| compound | symmetry | case | method | remark | result |
|---|---|---|---|---|---|
| BiGaNb₂SeV | F4̄3m, No. 216 | - | ML-r²SCAN+rVV10 | - | plasma frequency 2.63 eV |
| P | Cmce, No. 64 | Cu at infinite dilution | ML-r²SCAN+rVV10 | - | heat of solution ΔH_sol from the pure element 0.99 eV |
| BaZn(SbO3)F | P-6 | N on O's site | ML-DD-RSH-CAM | further charges may be stable | donor level (0/+) above E_v 1.31 eV |
| Co₄Cu₃Ga₂₄U₈ | Im3̄m, No. 229 | - | ML-GGA-PBEsol | - | room-temperature resistivity 88 μΩ-cm |
| β-(AlₓIn₁₋ₓ)₂O₃ (x = 0.75)/β-AlInₓGa₁₋ₓO₃ (x = 0.25), pseudomorphic on β-Ga₂O₃(010) | - | - | an ML model of a dielectric-dependent hybrid with spin–orbit coupling | this method failed a lab check | valence band discontinuity ΔE_v (positive if higher in the first layer) -0.16 eV |
| NiB(110) (Cmcm) contact to KNbO₃(010) (Amm2) | - | - | ML-r²SCAN+rVV10 with HSE06 band edges | this method failed a lab check | n-type Schottky barrier -0.10 eV |
| Co₅Ga₇La | Imm2, No. 44 | - | ML-r²SCAN | - | estimated electronic band gap 0.00 eV |
| As₂Ca₂SeZn₂ | R3̄m, No. 166 | (011̄5) surface plane | ML-r²SCAN+rVV10 | - | ionization energy 4.11 eV |
| F₄LiTl | P6₃mc, No. 186 | (0001) surface plane, from the bulk band edges | ML-r²SCAN | - | ionization energy 10.07 eV |
| AsCoO₈P₂ | P2₁/m, No. 11 | - | ML-r²SCAN+U | - | formation energy per atom -1.95 eV per atom |
| B₂Ga₂Ir₆Pd₆Zn | Cm, No. 8 | - | ML-r²SCAN | - | room-temperature resistivity 34.6 μΩ-cm |
| largely disordered Tl on top of a-HfO₂ | - | - | ML-r²SCAN | a learned potential made the glass; this method failed a lab check | Φ_m,eff 3.89 eV |